| Crystal | Space group | System | Theory | Remark | Result |
|---|---|---|---|---|---|
| Ga<sub>0.1875</sub>Al<sub>0.8125</sub>P/GaP heterostructure, coherently strained to (001)-oriented InAs | - | - | ML-HSE06 with spin–orbit coupling | this method failed a lab check | conduction band offset (GaP relative to Al<sub>0.8125</sub>Ga<sub>0.1875</sub>P) -0.1 eV |
| hexagonal CsTmS<sub>2</sub> | #194 | S vacancy (V<sub>S</sub>) | ML-r2SCAN with HSE06 band edges | further charges may be stable; 4f levels left out | charge-state transition level (-/0) referenced to the VBM 3.3 eV |